compound & space group & method & work function [eV] \\
\hline
Rh3P2 (101) surface & P-4m2 & ML-r²SCAN & 4.90 \\